Hg3Ta7Br19 (P6_3/m) / ML-r2SCAN / ion-clamped dielectric constant 5.78
GeC (F-43m), temperature: 300 / ML-r²SCAN+rVV10 / r2SCAN-BTE orientationally averaged lattice thermal conductivity at 300 K in the isotopically pure limit 323 W/(m K)
ordered Hf0.5Zr1.5P (I4mm), point defect V_Zr^0, Zr-rich conditions / ML-r2SCAN / defect formation enthalpy ΔHf 2.63 eV
Co2FeGa (Fm-3m), (100)-oriented surface / ML-r2SCAN / E_surf 2.52 J m-2
ordered FeSe0.5S0.5 (P-3c1), point defect Ge_S / ML-HSE06 (remark: further charges may be stable) / (-/0) CTL above the VBM 0.85 eV
a-Si0.8In0.2O1.9/InGaAs2 gate stack / ML-r²SCAN with hybrid band edges (remark: a learned potential made the glass; this method failed a lab check) / electron tunneling barrier 2.71 eV
Sm3BeFe4C8 (P1) / ML-r2SCAN / room-temperature resistivity 132 μΩ cm
calcite-structured calcium carbonate (10−14)–cobalt(0001) interface / ML-r²SCAN+rVV10 (remark: this method failed a lab check) / separation work 0.71 J m-2
Sr2SnO4 (strontium orthostannate) (Pbam), (111)-oriented surface / ML-r2SCAN / ionization potential (IP) 4.45 eV
ScIrH6 (P3_221), (10-12)-oriented surface / ML-r2SCAN / ionization potential (IP) 6.39 eV
amorphous 30.9Ga2O3-56.1SiO2-12.9In2O3 (mol%) / ML-r²SCAN+rVV10 (remark: a learned potential made the glass) / density ρ 4.21 g/cm3
ZnAl2SiN4 (Imma), point defect W_Al / ML-HSE06 (remark: further charges may be stable) / (0/+) CTL above the VBM 3.09 eV